Learned estimates of DFT results for known or invented materials (not simulated directly)

We ran ML-r²SCAN on tetragonal As1 Mg2 Rh1 (P4/mmm, no. 123) and found that its reflectance at 550 nm is 57.0 %.

We ran ML-r²SCAN on monoclinic Ga2 Pd4 Y3 (C2/m, no. 12) and found that its reflectance at 550 nm is 52.5 %.

We ran ML-r²SCAN on tetragonal Ga1 Ni1 S1 (P4/nmm, no. 129) and found that its reflectance at 550 nm is 41.9 %.

We ran ML-r²SCAN on Ca29MnNi21Ge10 (Pmm2) and found that its reflectance at 550 nm is 50.2 %.

We ran ML-r²SCAN on tetragonal Hf1 In1 Rh4 Zn2 (P4/mmm, no. 123) and found that its reflectance at 550 nm is 51.3 %.

We ran ML-r²SCAN on tetragonal Ca2 Ga3 Pd1 Zn4 (P-4m2, no. 115) and found that its reflectance at 550 nm is 62.5 %.

When monoclinic Au2 Cu2 Ni1 (C2/m, no. 12) is calculated with ML-r²SCAN, the reflectance at 550 nm is 62.5 %.

When BaMgPd4Sn2 (R-3m) is calculated with ML-r²SCAN, the reflectance at 550 nm is 56.3 %.

We ran ML-r2SCAN+rVV10 on tetragonal As2 Sb1 Sr4 (I-42d, no. 122) and found that its reflectance at 550 nm is 25.1 %.

When orthorhombic Ga6 Ru6 Sb1 W4 (Immm, no. 71) is calculated with ML-r²SCAN, the reflectance at 550 nm is 52.7 %.

When Sr3Cu3Zn (Cmcm) is calculated with ML-r²SCAN, the reflectance at 550 nm is 65.0 %.

We ran ML-r²SCAN on rhombohedral Ag6 Al2 Cu1 Zn13 (R-3, no. 148) and found that its reflectance at 550 nm is 75.2 %.

We ran ML-r²SCAN on monoclinic Ge4 Hf3 Pd2 (C2/m, no. 12) and found that its reflectance at 550 nm is 50.4 %.

We ran ML-r2SCAN+rVV10 on monoclinic In3 Sc1 Sn2 (C2/c, no. 15) and found that its reflectance at 550 nm is 73.6 %.

When tetragonal Ag1 Bi5 Rh4 (P4/mmm, no. 123) is calculated with ML-r²SCAN, the reflectance at 550 nm is 56.6 %.

We ran ML-r²SCAN on hexagonal C2 Ge1 Mo4 Zn1 (P-6m2, no. 187) and found that its reflectance at 550 nm is 51.3 %.

When orthorhombic Sb6 Sr1 Y1 (Amm2, no. 38) is calculated with ML-r²SCAN, the reflectance at 550 nm is 58.8 %.

When orthorhombic Ag9 Al2 Sr3 (Immm, no. 71) is calculated with ML-r²SCAN, the reflectance at 550 nm is 72.3 %.

When tetragonal As2 Bi1 Sr4 (I-42d, no. 122) is calculated with ML-r2SCAN+rVV10, the reflectance at 550 nm is 26.7 %.

We ran ML-r2SCAN+rVV10 on B1 cerium monotelluride and found that its reflectance at 550 nm is 22.1 %.

When orthorhombic C1 Ge1 Nd1 (Imma, no. 74) is calculated with ML-r²SCAN, the reflectance at 550 nm is 47.8 %.

When tetragonal Co2 V1 Zn1 (P4/mmm, no. 123) is calculated with ML-r²SCAN, the reflectance at 550 nm is 57.6 %.

When monoclinic Al1 Cu2 La8 (C2/m, no. 12) is calculated with ML-r²SCAN, the reflectance at 550 nm is 67.1 %.

When rhombohedral Ce2 Ga1 Sc4 Zn1 (R-3m, no. 166) is calculated with ML-r²SCAN, the reflectance at 550 nm is 54.3 %.